At the ML-r²SCAN level, Sc2ReB3 in No. 63 (remark: without LO-TO splitting) shows an ω_max(Γ) of 778 cm-1.
According to ML-HSE, CaFe2O4 (calcium ferrite) in No. 59 has a high-frequency dielectric constant of 4.51.
According to ML-r²SCAN+rVV10, Cs2SnCl6(110) (Fm-3m) on top of BiAlO3(11-20) (R3c) (remark: this method failed a lab check) has a work of separation (WoS) of 0.42 J/m².
According to ML-r²SCAN+U, Mg6AlTa7O22 in No. 148 has an elastic shear modulus of 87 GPa.
According to ML-RPBE, the (01-15) surface of ZrV2C2 in No. 166 has an adsorption energy of atomic hydrogen at the GGA-RPBE level of -1.18 eV.
According to ML-r²SCAN+rVV10 with HSE06 band edges, AlTaO4(010) (Pbcn) contacted by TaP(101) (I41md) (remark: this method failed a lab check) has an Ec − EF at the interface of 1.06 eV.
At the ML-r²SCANh level, ZnSi7N10 in No. 36 shows a static dielectric constant of 7.9.
At the ML-r²SCAN+rVV10 with HSE06 band edges level, Sb incorporated on the Sn sublattice in MgCdSn2As4 in No. 82 (at the allowed chemical potentials that minimize its formation energy) (remark: further charges may be stable) shows a ΔHf (EF = E_VBM + Eg/2) of 0.50 eV.